Estimates from a network trained on simulations for possibly hypothetical materials (not first-principles results).

With ML-HSE06, we obtain for Sn on the Ga site in ordered Ga0.5Al0.5P in P-4m2 (remark: further charges may be stable) a (+1/0) thermodynamic transition level above the valence band edge of 2.21 eV.
Calculations on C on the N site in B1 aluminium nitride with ML-HSE06 (remark: further charges may be stable) yield a (+1/0) thermodynamic transition level above the valence band edge of 0.51 eV.
With ML-HSE06, we obtain for Ge on Ba's site in BaGeAs2 in I-42d (remark: further charges may be stable) a (+1/0) thermodynamic transition level above the valence band edge of 0.01 eV.
With ML-DD-RSH-CAM, we obtain for Ni on Cd's site in HgCd3Se4 in Pmn21 (remark: further charges may be stable) a (+1/0) thermodynamic transition level above the valence band edge of 0.43 eV.
With ML-DD-RSH-CAM, we obtain for a Se monovacancy in ordered SrSe0.8S0.2 in Immm (remark: further charges may be stable) a (+1/0) thermodynamic transition level above the valence band edge of 3.09 eV.
Calculations on interstitial I in I3Al2Si3 in P-1 with ML-HSE06 (remark: further charges may be stable) yield a (+1/0) thermodynamic transition level above the valence band edge of 0.74 eV.
With ML-HSE06, we obtain for Mg on the Ca site in baghdadite (ZrCa3Si2O9) (remark: further charges may be stable) a (+1/0) thermodynamic transition level above the valence band edge of 0.83 eV.
Calculations on Rb on S's site in RbCoRhS3 in P21/m with ML-r2SCAN with HSE06 band edges (remark: further charges may be stable) yield a (+1/0) thermodynamic transition level above the valence band edge of 0.94 eV.
Calculations on F on the S site in ErTlS2 in R-3m with ML-r2SCAN+rVV10 with HSE06 band edges (remark: further charges may be stable; 4f levels left out) yield a (+1/0) thermodynamic transition level above the valence band edge of 1.82 eV.
With ML-r2SCAN with HSE06 band edges, we obtain for Zn vacancy in Y3ErZn4O10 in C2 (remark: further charges may be stable; 4f levels left out) a (+1/0) thermodynamic transition level above the valence band edge of 0.75 eV.
Calculations on a F monovacancy in AgCSeO3F3 in I-42d with ML-HSE06 (remark: further charges may be stable) yield a (+1/0) thermodynamic transition level above the valence band edge of 0.64 eV.
Calculations on an Ir monovacancy in IrSiTe3 in P-31m with ML-r2SCAN+rVV10 with HSE06 band edges (remark: further charges may be stable) yield a (+1/0) thermodynamic transition level above the valence band edge of 0.27 eV.
Calculations on interstitial H in Bi2OS2 in P4/nmm with ML-r2SCAN+rVV10 with HSE06 band edges (remark: further charges may be stable) yield a (+1/0) thermodynamic transition level above the valence band edge of 1.27 eV.
Calculations on the O self-interstitial in Zr3CeO8 in Fdd2 with ML-r2SCAN with HSE06 band edges (remark: further charges may be stable) yield a (+1/0) thermodynamic transition level above the valence band edge of 1.11 eV.
Calculations on a Th-on-N antisite in trithorium tetranitride (Th3N4) in Fd-3m with ML-DD-RSH-CAM (remark: further charges may be stable) yield a (+1/0) thermodynamic transition level above the valence band edge of 2.16 eV.
With ML-r2SCAN with HSE06 band edges, we obtain for the Te self-interstitial in TlKGeTe5 in I4/mcm (remark: further charges may be stable) a (+1/0) thermodynamic transition level above the valence band edge of 0.35 eV.